Output of a DFT surrogate for materials that may not exist (not first-principles results)

1. Ca1 La2 Si2 in P4/mbm: ML-HSE06 predicted energy band gap 0.0 eV
2. Ta2SiO7 in C2/c: ML-HSE06 predicted energy band gap 4.9 eV
3. Al1 In3 S8 Tl4 in Cc: ML-GW (G₀W₀@r2SCAN) predicted energy band gap 2.8 eV
4. Li3 N16 Sc5 Sr3 W4 in Pc: ML-HSE06 predicted energy band gap 2.9 eV
5. Bi2 Ge2 O6 Sr5 in P-1: ML-HSE06 predicted energy band gap 0.9 eV
6. C13H16N2O2S in P-1: ML-HSE06 predicted energy band gap 3.9 eV
7. O9 Sr1 Zr4 in Pmmn: ML-GW (G₀W₀@r2SCAN) predicted energy band gap 5.7 eV
8. As1 I2 Li1 Mg2 in Pnc2: ML-HSE06 predicted energy band gap 3.2 eV
9. Bi2 O9 Si3 in P6_3/m: ML-HSE06+D3 predicted energy band gap 5.2 eV
10. C13H13NOSe in P-1: ML-HSE06 predicted energy band gap 3.4 eV
11. trilithium arsenide in P6_3/mmc: ML-HSE06 predicted energy band gap 1.2 eV
12. magnesium wolframate in P2_1/c: ML-HSEsol predicted energy band gap 3.2 eV
13. La2 V3 in R-3c: ML-HSE06 predicted energy band gap 0.0 eV
14. As3 Ge1 Mo1 Na1 in P3m1: ML-HSE06 predicted energy band gap 0.1 eV
15. Cd15 Ir1 O8 Ru8 in P1: ML-HSE06 predicted energy band gap 0.0 eV
16. Ba3 Ge2 O8 Zn1 in C2/c: ML-HSE06 predicted energy band gap 5.3 eV
17. Ge1 Pb4 S6 in R-3: ML-DD-r2SCANH with spin-orbit coupling predicted energy band gap 2.1 eV
18. Al1 Ge1 N3 Zn1 in P-1: ML-HSE06 predicted energy band gap 3.7 eV
19. Ba3 K2 O15 Ta2 W2 in Cmc2_1: ML-HSE06 predicted energy band gap 3.7 eV
20. strontium dichloride in Pbca: ML-DD-RSH-CAM with spin-orbit coupling predicted energy band gap 8.9 eV
21. trinickel tetraselenide in C2/m: ML-HSE06 predicted energy band gap 0.0 eV
22. Ca1 Cd1 Ge2 N4 in I-4: ML-HSE06 predicted energy band gap 2.8 eV
23. Al1 Cd2 Cs7 Te8 in C2: ML-DD-RSH-CAM with spin-orbit coupling predicted energy band gap 2.7 eV
24. B1 F4 Hg1 in R-3m: ML-HSE06 predicted energy band gap 4.2 eV
25. RbNa(NO3)2 in R-3: ML-HSE06 predicted energy band gap 5.3 eV
26. Cu4 Mn3 O16 Ti3 in R32: ML-HSE06 predicted energy band gap 2.6 eV
27. Dy4 S2 Se1 Zn1 in P-3m1: ML-HSE06 (remark: 4f levels left out) predicted energy band gap 0.0 eV
28. Cd1 Ge1 Ir1 O13 Si6 in C2/c: ML-G0W0 with spin-orbit coupling predicted energy band gap 3.8 eV
29. Bi1 Pu2 S6 Tl3 in P2_1: ML-HSE06 predicted energy band gap 2.0 eV
30. CdPdBr5 in C2/c: ML-HSE06 predicted energy band gap 0.3 eV
31. Lu2 O5 S2 Ti2 in I4/mmm: ML-HSE06 predicted energy band gap 1.8 eV
32. Cr5 Cu3 Hf4 O12 in P-62m: ML-HSEsol predicted energy band gap 0.1 eV